Machine-learning estimates, not calculations

## cubic MgAu(111)/tetragonal MnO2(101) junction
surrogate r2SCAN+rVV10 results
remark: this method failed a lab check: work of separation
W_sep: 2.63 J/m2

## B2 SmRh(110)/hexagonal Co(0001) junction
surrogate r2SCAN+rVV10 results
W_sep: 3.24 J/m2

## orthorhombic V3B4(001)/cubic PbTiO3(100) junction
surrogate r2SCAN+rVV10 results
remark: this method failed a lab check: work of separation
W_sep: 3.06 J/m2

## cubic FeNi3(110)/cubic Ni3Ge(110) junction
surrogate r2SCAN+rVV10 results
W_sep: 5.69 J/m2

## orthorhombic IrGe(011)/tetragonal BaMoO4(101) junction
surrogate r2SCAN+rVV10 results
remark: this method failed a lab check: work of separation
W_sep: 0.64 J/m2

## Fd-3m TiW(110) [bcc (110)] on Pm-3m PrHg(110)
surrogate r2SCAN+rVV10 results
W_sep: 2.57 J/m2

## A15 Cr3Si(110)/cubic TbHg(110) junction
surrogate r2SCAN+rVV10 results
W_sep: 3.48 J/m2

## orthorhombic YF3(010)/cubic Xe(110) junction
surrogate r2SCAN+rVV10 results
W_sep: 0.16 J/m2

## zircon-type ZrSiO4(110)/tetragonal SrS2(001) junction
surrogate r2SCAN+rVV10 results
W_sep: 0.88 J/m2

## film of Pt(001) on SiO2(100) (rutile structure)
surrogate r2SCAN+rVV10 results
remark: this method failed a lab check: a work of adhesion's change between two substrates
W_sep: 0.37 J/m2

## fcc Cu(110)/bixbyite Dy2O3(110) junction
surrogate r2SCAN+rVV10 results
remark: this method failed a lab check: work of separation
W_sep: 1.6 J/m2

## cubic KBr(100)/orthorhombic SrCO3(101) junction
surrogate r2SCAN+rVV10 results
W_sep: 0.32 J/m2

## orthorhombic Mo2C(101)/rhombohedral Sr2NBr(0001) junction
surrogate r2SCAN+rVV10 results
remark: this method failed a lab check: work of separation
W_sep: 0.7 J/m2

## film of CuZn(110) on YF3(111) (β-YF3 structure)
surrogate r2SCAN+rVV10 results
remark: this method failed a lab check: a work of adhesion's change between two substrates
W_sep: 0.46 J/m2

## tetragonal Ba2CaWO6(110)/tetragonal SmSF(001) junction
surrogate r2SCAN+rVV10 results
W_sep: 0.88 J/m2

## Pnma Ni3B(001) on Fm-3m CaO(100)
surrogate r2SCAN+rVV10 results
remark: this method failed a lab check: work of separation
W_sep: 1.6 J/m2